ML-r2SCAN gives CuSc2YAs3Ge2 (Amm2, orthorhombic) an estimated band-gap energy of 0.00 eV.
ML-r²SCAN+rVV10 gives C12H10BiI3N2 (P-1, triclinic) an estimated band-gap energy of 2.26 eV.